Rough figures, taken from calculations and perturbed at random

{"formula": "zinc-blende GaSb", "case": "Ga_Sb-V_Sb pair", "xc": "approximate HSE06", "remark": "Ga_Sb–v_Sb(0) may not be converged; Ga_Sb–v_Sb can rearrange into a lower defect", "(0/-1) level measured from the valence band maximum [eV]": -0.18}
{"formula": "monoclinic HfO2", "case": "Si at a site normally held by Hf and F at a site normally held by O side by side", "xc": "approximate HSE06", "(+1/0) level measured from the valence band maximum [eV]": 4.81}
{"formula": "zircon, ZrSiO4", "case": "N_O substitution beside aluminum replacing a silicon atom", "xc": "approximate HSE06", "binding energy for all-neutral constituents [eV]": 1.3}
{"formula": "θ-Al2O3", "case": "N atom occupying an O site beside Mg substituting for Al", "xc": "approximate HSE06", "binding energy (positive if they attract) (Mg_Al(-1) + N_O(-1) → Mg_Al–N_O(-2)) [eV]": -1.01}
{"formula": "HfSiO4", "sg": "I41/amd", "case": "P_Si-H_i pair", "xc": "approximate HSE06", "ε(0/-2) referenced to the valence band edge [eV]": 5.65}
{"formula": "zinc-blende GaAs", "sg": "F-43m", "case": "S_As-Sn_Ga pair", "xc": "approximate HSE06", "binding energy of the 0 complex [eV]": 0.57}
{"formula": "β-Ga2O3", "case": "nearest-neighbour configuration of C occupying one O site and the Ga_i defect", "xc": "approximate HSE06", "binding energy of the neutral pair [eV]": 3.98}
{"formula": "diamond", "case": "P_C substitutional defect immediately neighbouring the S_C substitutional defect", "xc": "approximate HSE06", "location of ε(-1/-2) above the valence band edge [eV]": 5.25}
{"formula": "GaN", "sg": "P63mc", "case": "Ni interstitial carrying total charge 0, wurtzite", "xc": "approximate r2SCAN", "kinetic barrier to long-range diffusion (within the (0 0 1) plane) [eV]": 1.29}
{"formula": "A-type La2O3", "case": "Al on the La site paired with a vacant O site", "xc": "approximate HSE06", "location of ε(+2/+1) above the valence band edge [eV]": 3.92}
{"formula": "monoclinic ZrO2", "case": "one Sc atom in place of a host Zr atom paired with Ta at a site normally held by Zr at nearest-neighbour distance", "xc": "approximate HSE06", "transition level for +1/0 relative to the VBM [eV]": -0.14}
{"formula": "rutile SnO2", "case": "mobile interstitial W [+3], unpaired electrons: 1", "xc": "approximate HSE06", "remark": "r2SCAN's barrier changed by +0.36 eV from the smaller supercell to the larger, so it may not be converged in the cell's size; In r2SCAN, at the lowest form, a mostly filled level lies 0.40 eV above the host's conduction edge, so with that method's gap the defect may not hold this charge there", "kinetic barrier to long-range diffusion (within the (0 0 1) plane) [eV]": 1.77}
{"formula": "diamond cubic Si", "case": "interstitial Cu beside Sn at a Si site", "xc": "approximate HSE06", "binding energy for E_F pinned at the conduction band's bottom [eV]": 0.11}
{"formula": "4H-SiC", "case": "Ge on the Si sublattice directly beside the C_i defect", "xc": "approximate HSE06", "pair binding energy (Ge_Si(0) + C_i(+2) → Ge_Si–C_i(+2)) [eV]": -0.81}
{"formula": "rutile TiO2", "case": "F_O-Nb_Ti complex", "xc": "approximate HSE06", "remark": "sensitive to the host's soft mode", "charge-conserving binding energy for F_O(+1) + Nb_Ti(+1) → F_O–Nb_Ti(+2) [eV]": -0.08}
{"formula": "bixbyite Sc2O3", "case": "F_O-F_O pair", "xc": "approximate HSE06", "reaction energy gain for F_O(0) + F_O(0) → F_O–F_O(0) [eV]": 0.57}
{"formula": "HfZrO4", "sg": "Pc", "case": "aluminum on the zirconium site next to a N_O substitution, an ordered alloy", "xc": "approximate HSE06", "remark": "the host may rearrange around Al_Zr–N_O(+4)", "transition level above valence band (+4/+3) [eV]": 1.71}
{"formula": "wurtzite BeO", "case": "1NN complex of a vacancy left by a missing Be atom with substitutional Li on the Be site", "xc": "approximate HSE06", "remark": "Li_Be–v_Be can rearrange into a lower defect", "energy released by the reaction Li_Be(-1) + v_Be(-1) → Li_Be–v_Be(-2) [eV]": 0.15}
{"formula": "zinc-blende AlAs", "case": "substitutional Si on the Al sublattice", "xc": "approximate HSE06", "remark": "at or just beyond a band edge in HSE06", "thermodynamic +1/-1 level above the valence band [eV]": 1.56}
{"formula": "zinc-blende GaP", "case": "O-on-P substitution adjacent to a vacant P site", "xc": "approximate HSE06", "remark": "the host may rearrange around O_P–v_P(0); O_P–v_P can rearrange into a lower defect; v_P can rearrange into a lower defect", "binding energy (positive if they attract) (Fermi level at mid-gap) [eV]": 0.86}
{"formula": "α-quartz SiO2", "case": "complex of one H atom in an interstitial position and the N-on-O substitution at nearest-neighbour separation", "xc": "approximate HSE06", "E_B (neutral) [eV]": 5.08}
{"formula": "bulk hexagonal BN", "case": "Al_B substitutional defect directly beside N at a site normally held by B", "xc": "approximate HSE06", "ε(+2/+1) above the valence band maximum [eV]": 0.49}
{"formula": "CuAu-I ordered InGaAs2", "case": "Si_In-Te_As pair, an ordered alloy", "xc": "approximate HSE06", "binding energy (positive if they attract) (Si_In(+1) + Te_As(+1) → Si_In–Te_As(+2)) [eV]": -0.52}
{"formula": "w-AlN", "case": "first-neighbour pair formed by Ti on the Al sublattice and Be at a site normally held by Al", "xc": "approximate HSE06", "complex binding energy for total charge 0 [eV]": 0.43}
{"formula": "Y3Al5O12", "sg": "Ia-3d", "case": "As interstitial carrying total charge -1, garnet", "xc": "approximate HSE06", "remark": "In r2SCAN a form with the displaced host atom further from the guest, or the host further rearranged, lies up to 0.4 eV below the lowest compact form; The lowest form's or the saddle's largest moves, in the smaller cell and then in HSE06, add up to over 0.8 Å, so HSE06's value is less sure", "energy barrier for diffusion (excluding formation) (in all three dimensions) [eV]": 0.94}
{"formula": "α-quartz GeO2", "sg": "P3121", "case": "missing O atom beside a P atom occupying a Ge site", "xc": "approximate HSE06", "remark": "P_Ge–v_O(0) is lower with its parts further apart", "ε(+1/0) above the valence band maximum [eV]": 4.75}
{"formula": "Y2O3", "sg": "Ia-3", "case": "vacancy-mediated Si_Y (V_Y partner) with charge -2, bixbyite", "xc": "approximate r2SCAN", "migration enthalpy (in all three dimensions) [eV]": 2.69}
{"formula": "fluorite CaF2", "case": "interstitial H immediately neighbouring an extra F atom between lattice sites", "xc": "approximate HSE06", "0/-2 level, VBM-referenced [eV]": 6.82}
{"formula": "zinc-blende SiGe", "sg": "F-43m", "case": "single H interstitial in the first coordination shell of the V_Ge defect, an ordered alloy", "xc": "approximate HSE06", "remark": "v_Ge–H_i(-2) can rearrange into a lower defect; v_Ge–H_i(-3) can rearrange into a lower defect; at or just beyond a band edge in HSE06", "transition level above valence band (-2/-3) [eV]": 1.46}
{"formula": "Ti", "sg": "P63/mmc", "case": "Au_Ti bound to a nearest-neighbour Ti vacancy, hcp", "xc": "approximate r2SCAN", "migration barrier (within the (0 0 1) plane) [eV]": 1.22}
{"formula": "TiN", "case": "interstitial He atom, rock-salt", "xc": "approximate r2SCAN", "energy barrier for diffusion (excluding formation) (in all three dimensions) [eV]": 0.81}
{"formula": "2H-MoS2", "case": "1NN complex of the H_i defect with Ta occupying one Mo site", "xc": "approximate HSE06", "binding energy associated with Ta_Mo(-1) + H_i(+1) → Ta_Mo–H_i(0) [eV]": 0.54}